Estimates for ideal, clean interfaces

Task: estimate the ML-estimated r2SCAN+rVV10 result for Lu(10-11)/Ti2GaN(0001).
Answer: ideal work of separation (W_sep) 3.4 J m-2

Task: estimate the ML-estimated r2SCAN+rVV10 result for TbHg(111)/Nb2GaC(0001).
Answer: ideal work of separation (W_sep) 3.2 J m-2

Task: estimate the ML-estimated r2SCAN+rVV10 result for TiTc(111)/Na3As(10-10) (remark: this method failed a lab check: work of separation).
Answer: ideal work of separation (W_sep) 1.2 J m-2

Task: estimate the ML-estimated r2SCAN+rVV10 result for P4/mmm CoPt(100) on P6/mmm HfB2(0001).
Answer: ideal work of separation (W_sep) 5.7 J m-2

Q: What does ML-estimated r2SCAN+rVV10 give for PrCd(100)/PdAs2(100)?
A: The ideal work of separation (W_sep) is 2.8 J m-2.

Task: estimate the ML-estimated r2SCAN+rVV10 result for Pnma Ru2Si(100) on F-43m AlAs(110) (remark: this method failed a lab check: work of separation).
Answer: ideal work of separation (W_sep) 2.9 J m-2

Task: estimate the ML-estimated r2SCAN+rVV10 result for Fm-3m Ac(111) on F-43m BN(110) (remark: this method failed a lab check: work of separation).
Answer: ideal work of separation (W_sep) 1.4 J m-2

Task: estimate the ML-estimated r2SCAN+rVV10 result for body-centered cubic W(110)/LaCd(110).
Answer: ideal work of separation (W_sep) 3 J m-2

Task: estimate the ML-estimated r2SCAN+rVV10 result for TaSb2(001)/TiCoSb(110) (remark: this method failed a lab check: work of separation).
Answer: ideal work of separation (W_sep) 2.7 J m-2

Q: What does ML-estimated r2SCAN+rVV10 give for BaHBr(001)/HfO2(001) (Pbca)?
A: The ideal work of separation (W_sep) is 0.8 J m-2.

Task: estimate the ML-estimated r2SCAN+rVV10 result for ScPdSb(100)/LiF(100).
Answer: ideal work of separation (W_sep) 0.4 J m-2

Task: estimate the ML-estimated r2SCAN+rVV10 result for Ce(001) bonded to MoC(10−10) (remark: this method has passed no lab check, and failed one on pairs that react).
Answer: separation work 4.2 J m-2

Q: What does ML-estimated r2SCAN+rVV10 give for Ti2GaN(0001)/GaAs(111)A (remark: this method failed a lab check: work of separation)?
A: The ideal work of separation (W_sep) is 2.9 J m-2.

Q: What does ML-estimated r2SCAN+rVV10 give for Fm-3m Pb(111) on P63/mcm Ti5Si3(10-10)?
A: The ideal work of separation (W_sep) is 2.4 J m-2.

Task: estimate the ML-estimated r2SCAN+rVV10 result for P63/mmc SrCuAs(10-10) on Fd-3m ZnRh2O4(100).
Answer: ideal work of separation (W_sep) 2.2 J m-2

Q: What does ML-estimated r2SCAN+rVV10 give for Pt3Sn(111) bonded to SrF2(111) (remark: this method failed a lab check: a work of adhesion's change between two substrates)?
A: The separation work is 0.5 J m-2.